Throughout this document, values are a machine-learned model's estimates of what the named functional would produce, not calculations or measurements. Some random noise has been added.

Here the incremental binding energy (separate cluster and interstitial minus the combined complex, all neutral) for interstitial Zr trapped by the dopant-decorated vacancy Te2V in α-germanium is given by estimated HSE06 as about 2.4 eV.
With estimated HSE06, the E_bind (neutral pair from neutral constituents, positive = bound) for the lithium-scandium pair (Li_Si–Sc_Si) in Si-I is about 2.6 eV.
At the estimated HSE06 level, the total neutral-cluster binding energy for the dopant-decorated vacancy Se2N2V in α-Ge is about 8.1 eV.
Applied to a vacancy–Cd defect pair (Vac_Si–Cd_Ge) in zincblende SiGe (an ordered alloy), estimated HSE06 gives the binding energy (positive if they attract) (between neutral defects) as 2.45 eV.
For a dopant-vacancy complex of composition Ga4V in α-Ge, estimated HSE06 gives the total binding energy (fully separated minus clustered, neutral charge states throughout) as about 2.3 eV.
Evaluating the interstitial-to-cluster binding energy for a single Hf interstitial held at the vacancy-dopant cluster P4V in Ge (germanium) (remark: all defects neutral) with estimated HSE06 gives 3.2 eV.
The estimated HSE06 value of the pairing energy (energy cost of separating the pair) for neutral pair from neutral constituents for interstitial Ag next to interstitial Cr in diamond-cubic Ge (Fd-3m) is 0.3 eV.
The binding energy E_b (neutral defects, positive if bound) for the Ru_i–Re_Si pair in diamond cubic silicon (Fd-3m, cubic), according to estimated HSE06, is 2.01 eV.
Applied to a vacancy whose nearest neighbours include one Sb and one P in α-Ge, estimated HSE06 gives the overall cluster binding energy (all species neutral, positive when more stable than the fully separated parts) as 2.8 eV.
In the case of a dopant-vacancy complex of composition BeB3V in diamond cubic Si (Fd-3m), the total neutral-cluster binding energy from estimated HSE06 is 3.4 eV.
In the estimated HSE06 description of a substitutional Sn dopant neighboring a substitutional F dopant (Sn_{Si}–F_{Si}) in diamond cubic Si, the binding energy of the complex for neutral pair from neutral constituents (isolated defects minus complex) is 1.2 eV.
Estimated overall binding energy for a vacancy whose nearest neighbours include two Be and one C in diamond-cubic Ge (Fd-3m) (remark: all defects neutral) (estimated HSE06): 1.2 eV.
In the estimated HSE06 description of a single InAs2V defect in diamond-cubic Ge (Fd-3m), the total binding energy (fully separated minus clustered, neutral charge states throughout) is about 4.0 eV.
For the Cu–Nb complex (Cuᵢ–Nb_Ge) in zinc-blende GeSi (an ordered alloy), the binding energy of the complex (isolated defects minus complex) for neutral pair from neutral constituents expected from estimated HSE06 is about 0.9 eV.
In estimated HSE06, the trapping energy (energy released when the neutral cluster binds one more neutral interstitial) associated with the complex formed when Pd at an interstitial site joins the S2V complex in α-germanium is 2.5 eV.
